At the ML-DFT-PBEsol level, the GaPt$_3$Zr$_2$ (0001) surface (R$\bar{3}$m) shows a work function of 4.24 eV.

According to ML-r2SCAN+rVV10, Mg(0001) in contact with CuAl2-structured Ta$_2$Si(112) (remark: this method failed a lab check) has a work of separation of 2.34 J/m².

At the ML-r2SCAN+rVV10 level, C$_9$H$_{12}$N$_4$Si$_2$ (Fdd2) shows an electron effective mass of 5.4 m_e.

At the ML-DFT (r2SCAN) level, Cs2KAuGe4 (Pmmn) shows an electron effective mass of 0.49 m_e.